| Compound | Symmetry | Functional | Hole effective mass m_p* [m0] |
|---|---|---|---|
| Li3AlCr6Si3O18 | R3m, no. 160 | ML-r2SCAN+U | 11 |